| formula | theory | remark | Young's modulus of elasticity [GPa] |
|---|---|---|---|
| a-Ta0.72Zr0.24Y0.04O2.34 | ML-r2SCAN+rVV10 | a learned potential made the glass | 101 |
| a-Te0.66Nb0.34O2.17 | ML-r2SCAN+rVV10 | a learned potential made the glass | 54 |
| a-O0.71Si0.12H0.09B0.08 (ρ = 3.173 g/cm³) | ML-r2SCAN+rVV10 | a learned potential made the glass | 262 |
| Fe0.53Co0.29B0.1Ta0.08 metallic glass | ML-DFT-r2SCAN | a learned potential made the glass; the modulus is about 15% above a fully relaxed glass's | 161 |
| Ta0.37Co0.33Ba0.3 metallic glass | ML-DFT-r2SCAN | a learned potential made the glass; the modulus is about 15% above a fully relaxed glass's | 35 |
| a-Y0.54S0.19Se0.16Te0.11 | ML-r2SCAN+rVV10 | a learned potential made the glass | 62 |
| a-La0.64Zr0.26Nb0.1O1.73 | ML-r2SCAN+rVV10 | a learned potential made the glass | 91 |
| a-Se0.61Ga0.22Te0.17 | ML-r2SCAN+rVV10 | a learned potential made the glass | 22 |
| a-Sn0.46Ge0.33Si0.21O2 | ML-r2SCAN+rVV10 | a learned potential made the glass | 79 |
| a-Te0.65S0.18P0.17 | ML-r2SCAN+rVV10 | a learned potential made the glass | 19 |
| a-Sb0.51Te0.26Ag0.23 | ML-r2SCAN+rVV10 | a learned potential made the glass | 34 |
| a-Zr0.49Si0.31Hf0.2O2 | ML-r2SCAN+rVV10 | a learned potential made the glass | 111 |